A fitted model's guesses for materials that may not exist (not calculations)

ML-r²SCAN with hybrid band edges gives InP covered by Ti₀.₉Al₀.₁O₁.₉₅ (remark: a learned potential made the glass; this method failed a lab check) a conduction-band offset (Ti₀.₉Al₀.₁O₁.₉₅ minus InP) of 1.27 eV.
ML-r²SCAN with hybrid band edges predicts that amorphous Ti0.9Er0.1O1.95 on Ge (remark: a learned potential made the glass; this method failed a lab check; 4f levels left out) has a conduction-band offset (Ti₀.₉Er₀.₁O₁.₉₅ minus Ge) of 1.19 eV.
ML-r²SCAN with hybrid band edges gives 1L WSe₂ covered by Pr₀.₈Al₀.₂O₁.₅ (remark: a learned potential made the glass; this method failed a lab check; 4f levels left out) a conduction-band offset (Pr₀.₈Al₀.₂O₁.₅ minus WSe₂) of 2.89 eV.
ML-r²SCAN with hybrid band edges gives Ga₂AsP covered by Si₀.₉Mg₀.₁O₁.₉ (remark: a learned potential made the glass; this method failed a lab check) a conduction-band offset (Si₀.₉Mg₀.₁O₁.₉ minus Ga₂AsP) of 3.33 eV.
ML-r²SCAN with hybrid band edges predicts that InGaSb₂ covered by Si₀.₇B₀.₃O₁.₈₅ (remark: a learned potential made the glass; this method failed a lab check) has a conduction-band offset (Si₀.₇B₀.₃O₁.₈₅ minus InGaSb₂) of 4.71 eV.
ML-r²SCAN with hybrid band edges gives GaN covered by Hf₀.₇In₀.₃O₁.₁₃N₀.₄₈ (remark: a learned potential made the glass; this method failed a lab check) a conduction-band offset (Hf₀.₇In₀.₃O₁.₁₃N₀.₄₈ minus GaN) of 0.13 eV.
ML-r²SCAN with hybrid band edges predicts that GaN covered by B₀.₇Mg₀.₃O₁.₃₅ (remark: a learned potential made the glass; this method failed a lab check) has a conduction-band offset (B₀.₇Mg₀.₃O₁.₃₅ minus GaN) of 3.83 eV.
ML-r²SCAN with hybrid band edges predicts that amorphous Al0.9P0.1O1.6 on 4H-SiC (remark: a learned potential made the glass; this method failed a lab check) has a conduction-band offset (Al₀.₉P₀.₁O₁.₆ minus 4H-SiC) of 1.34 eV.
ML-r²SCAN with hybrid band edges gives 1L MoSe₂ covered by Ga₀.₆Sr₀.₄O₁.₃ (remark: a learned potential made the glass; this method failed a lab check) a conduction-band offset (Ga₀.₆Sr₀.₄O₁.₃ minus MoSe₂) of 1.79 eV.
ML-r²SCAN with hybrid band edges predicts that amorphous Hf0.7Zr0.3O2 on GaN (remark: a learned potential made the glass; this method failed a lab check) has a conduction-band offset (Hf₀.₇Zr₀.₃O₂ minus GaN) of 1.67 eV.
ML-r²SCAN with hybrid band edges gives GaAs covered by YLaO₃ (remark: a learned potential made the glass; this method failed a lab check) a conduction-band offset (YLaO₃ minus GaAs) of 1.86 eV.
ML-r²SCAN with hybrid band edges gives amorphous Nb0.7Si0.3Se2.35 on GaAs (remark: a learned potential made the glass; this method failed a lab check) a conduction-band offset (Nb₀.₇Si₀.₃Se₂.₃₅ minus GaAs) of 1.03 eV.
ML-r²SCAN with hybrid band edges gives AlGaAs₂ covered by TiₓHf₁₋ₓO₂ (x = 0.7) (remark: a learned potential made the glass; this method failed a lab check) a conduction-band offset (Ti₀.₇Hf₀.₃O₂ minus AlGaAs₂) of 0.10 eV.
ML-r²SCAN with hybrid band edges predicts that amorphous Dy0.7La0.3O1.5 on GaAs (remark: a learned potential made the glass; this method failed a lab check; 4f levels left out) has a conduction-band offset (Dy₀.₇La₀.₃O₁.₅ minus GaAs) of 1.79 eV.
ML-r²SCAN with hybrid band edges predicts that 1L WSe₂ covered by Zr₀.₉Sr₀.₁O₁.₉ (remark: a learned potential made the glass; this method failed a lab check) has a conduction-band offset (Zr₀.₉Sr₀.₁O₁.₉ minus WSe₂) of 1.55 eV.
ML-r²SCAN with hybrid band edges gives GaN covered by Zr₀.₆P₀.₄O₂.₂ (remark: a learned potential made the glass; this method failed a lab check) a conduction-band offset (Zr₀.₆P₀.₄O₂.₂ minus GaN) of 2.51 eV.